According to ML-r²SCAN+rVV10 with HSE06 band edges, the Y2C3(110) [I-43d]/Al2O3(0001) [R-3c] interface, coincidence cell 3 (remark: this method failed a lab check) has an electron barrier of 3.27 eV.